# Neural-network predictions for materials that may not exist (not first-principles results)

| Compound | Space group | Functional | Normalized volume derivative of the magnetic moment, (V/M)(dM/dV) |
|---|---|---|---|
| Fe3Rh2Ni4 | C2/m | ML-r2SCAN | 0.5 |